Tl$_2$ZrLu$_2$Se$_3$S$_3$ in P1, #1; ML-DFT (r2SCAN); electronic permittivity by r2SCAN: 7.54
NiRhCuSn in F-43m; ML-DFT (r2SCAN); phonon-limited resistivity at 300 K: 11.0 μΩ cm
GaBaTaSe5 in P4/nmm; ML-r2SCAN+rVV10; energy of formation: -1.12 eV/atom
interface of Hg$_{0.1875}$Zn$_{0.625}$Cd$_{0.1875}$S$_{0.4375}$Se$_{0.5625}$ with In$_x$Al$_{1-x}$As (x = 0.8125) (substrate: InP(001)); ML-HSE06 + spin-orbit coupling (remark: this method failed a lab check); electron barrier from the first layer into the second: -0.07 eV
interface of β-(In$_x$Ga$_{1-x}$)$_2$O$_3$ (x = 0.25) with β-Al$_{1.25}$In$_{0.25}$Ga$_{0.5}$O$_3$ (substrate: β-Al$_{1.5}$In$_{0.5}$O$_3$($\bar{2}$01)); an ML model of a dielectric-dependent hybrid + spin-orbit coupling (remark: this method failed a lab check); electron barrier from the first layer into the second: 0.89 eV
GaAlAs$_2$(110) slab in Pmc2$_1$, #26; ML-DFT (r2SCAN); ionization energy: 5.41 eV
Ta$_4$TlC$_2$Al$_3$ in Amm2, #38; ML-DFT (r2SCAN); energy of formation: -0.37 eV/atom
Ba$_2$Ge in Pnma, #62; ML-DFT (r2SCAN); electronic permittivity by r2SCAN: 16.6